Output of a DFT surrogate for real and hypothetical materials

IrHgF₆ (space group #163) by ML-DFT-r2SCAN → valence-band separation E_v1 − E_v2 within the VBM spin channel 0.004 eV
Fe7O12 (space group R3) by ML-DFT-r2SCAN → inverse volume compressibility 170 GPa
RaVO₆P (010) surface (space group #14) by ML-DFT-r2SCAN → offset of occupied surface levels above the VB edge 0.364 eV
MgC₂O₂N₂ (space group #167) by ML-r2SCAN shifted to the HSE06 gap → refractive index n (λ = 589 nm) 1.80
Ga₂Ni₄Cr₃ (space group #12) by ML-DFT-r2SCAN → interband part of Im ε(ω) at a photon energy of 1.5 eV 30.3
Fm3̄m YSb(100) deposited on P3̄m1 ZrTe₂(0001) by ML-r2SCAN+rVV10 → ΔΦ (YSb relative to ZrTe₂) -0.91 eV
Sn₂CdMgN₄ (space group #8) by ML-r2SCAN+rVV10 → net magnetization 0.000 μB/atom
Mo₄Pr₂O₁₅ (space group #2) by ML-DFT-r2SCAN → Poisson's ratio (μ) 0.292
Tm2Zr2VFePt2 (space group Cmm2) by ML-DFT-r2SCAN → interband part of Im ε(ω) at a photon energy of 1.5 eV 27.4
La3RhPt2In2Ge (space group Amm2) by ML-DFT-r2SCAN → reflectance at 550 nm 48.6 %
NiHg₂Tl₂Cl₈ (space group #2) by ML-r2SCAN+U+rVV10 → valence-band separation E_v1 − E_v2 within the VBM spin channel 0.065 eV
GaMnTaTi (space group #99) by ML-DFT-r2SCAN → 33 component of the elastic stiffness tensor in Voigt notation 251 GPa
TeO₃ (space group #204) by ML-DFT-r2SCAN → predicted bandgap volume deformation potential α_V -7.92 eV
PaTiLuO₆ (space group #102) by ML-DFT-r2SCAN → effective hole mass for density of states calculations 2.46 m₀
Y2Ga2CuGePd4 (space group R3) by ML-DFT-r2SCAN → DOS(E_F) 0.481 per eV per atom
Pt₄NiTa (space group #12) by ML-DFT-r2SCAN → volume 14.8 Å3/atom